compound & symmetry & case & method & remark & result \\
\hline
CuSCN (copper(I) thiocyanate) & R3m & H$_{i}$ & ML-r2SCAN with HSE06 band edges & further charges may be stable & (0/−1) CTL above the VBM 1.06 eV \\
Hf(0001) coating on Mg-ended KMgF$_3$(001) (cubic perovskite structure) & - & - & ML-r2SCAN+rVV10 with HSE06 band edges & - & n-type Schottky barrier 3.30 eV \\
CsCl-type TmTl(100)/tetragonal BaTiO$_3$(100) & - & - & ML-r2SCAN+rVV10 & this method failed a lab check & interfacial work of separation 3.67 J/m^2 \\
AgCu3Bi2 & I4132 & (100) surface & ML-r2SCAN+U & - & γ$_{surf}$ 0.55 J/m^2 \\
TiSiMo$_6$Se$_{16}$ & P$\bar{6}$m2 & - & ML-r2SCAN and r2SCAN+rVV10 & - & high-frequency dielectric constant 13.5 \\
interface of Al$_{0.8125}$Ga$_{0.1875}$As$_{0.375}$Sb$_{0.625}$ with AlAs$_{0.125}$Sb$_{0.875}$, coherently strained to (001)-oriented GaSb & - & - & ML-HSE06+SOC & this method failed a lab check & VBM of Al$_{0.8125}$Ga$_{0.1875}$As$_{0.375}$Sb$_{0.625}$ relative to AlAs$_{0.125}$Sb$_{0.875}$ 0.04 eV \\
Hg$_2$WMoO$_8$ & Pc & - & ML-r2SCAN & - & hole effective mass 2.61 mₑ \\
MgCd$_3$O$_4$ & Pmmm & - & ML-r2SCAN & without LO-TO splitting & top zone-centre optical mode 480 1/cm \\
non-crystalline Ga–Ge–Sb–Te (33 at.% Ga, 18 at.% Ge, 8 at.% Sb and 41 at.% Te) & - & - & ML-r2SCAN & a learned potential made the glass & ε$_s$ 19.9 \\
LiMgBi & Pbca & - & ML-r2SCAN & - & estimated band gap E$_g$ 0.94 eV \\
LaLiP$_4$O$_{12}$ & P2$_1$/c & - & ML-r2SCAN & without LO-TO splitting & top zone-centre optical mode 1329 1/cm \\
non-crystalline Ga–Si–Sb–Se (5 at.% Ga, 2 at.% Si, 14 at.% Sb and 79 at.% Se) & - & - & ML-HSE06 & a learned potential made the glass & estimated E$_{gap}$ (excl. tail states) 1.68 eV \\
CaAg$_8$Mg$_{15}$Ga$_8$Se$_{32}$ & I$\bar{4}$ & (100) face & ML-r2SCAN & - & γ$_{surf}$ 0.60 J/m^2 \\
monolayer arsenene on IrO2(110) & - & - & ML-r2SCAN+rVV10 & - & unrelaxed work of separation W$_{sep}$ 2.10 J/m^2 \\
Ba$_3$Al$_{12}$Se$_{20}$ & Pmn2$_1$ & - & ML-r2SCAN+rVV10 & without LO-TO splitting & top zone-centre optical mode 471 1/cm \\
Sr$_2$ScUS$_6$ & P2$_1$/c & P$_{S}$ & ML-r2SCAN+rVV10 with HSE06 band edges & further charges may be stable & (+1/0) CTL above the VBM 0.85 eV \\